## Ca3AlSb3 (Cmce), interstitial Al
ML-DD-RSH-CAM results
remark: further charges may be stable
(+/0) charge transition level above the VBM: 0.93 eV

## Ga₂TeS₂ (#109), fluorine substitutional on tellurium
ML-DD-RSH-CAM results
remark: further charges may be stable
(+/0) charge transition level above the VBM: 1.73 eV

## TiNb₃O₆ (#148), chlorine substitutional on oxygen
ML-r²SCAN with HSE06 band edges results
remark: further charges may be stable
(+/0) charge transition level above the VBM: 1.07 eV

## MgZn₃S₄ (#215), zinc on the sulfur site
ML-DD-RSH-CAM results
remark: further charges may be stable
(+/0) charge transition level above the VBM: 2.85 eV

## CdZnTe2 (P-4m2), In on Cd's site
ML-r²SCAN+rVV10 with HSE06 band edges results
remark: further charges may be stable
(+/0) charge transition level above the VBM: 1.76 eV

## MgSe₂O₅ (#60), fluorine substitutional on oxygen
ML-r²SCAN with HSE06 band edges results
remark: further charges may be stable
(+/0) charge transition level above the VBM: 2.21 eV

## GeS₂ (#6), sulfur vacancy
ML-DFT-HSE06 results
remark: further charges may be stable
(+/0) charge transition level above the VBM: 0.57 eV

## As₂S₃O₁₂ (#14), native oxygen interstitial
ML-r²SCAN with HSE06 band edges results
remark: further charges may be stable
(+/0) charge transition level above the VBM: 1.32 eV

## CdSb₂ (#96), tungsten substitutional on antimony
ML-r²SCAN with HSE06 band edges results
remark: further charges may be stable
(+/0) charge transition level above the VBM: 0.41 eV

## Ba₃V₂O₈ (#166), interstitial hydrogen atom
ML-r²SCAN with HSE06 band edges results
remark: further charges may be stable
(+/0) charge transition level above the VBM: 3.89 eV

## MgCdTe₂ (#115), iron substitutional on cadmium
ML-DFT-HSE06 results
remark: further charges may be stable
(+/0) charge transition level above the VBM: 0.19 eV

## AgInO2 (R-3m), Sn on In's site
ML-r²SCAN with HSE06 band edges results
remark: further charges may be stable
(+/0) charge transition level above the VBM: 1.51 eV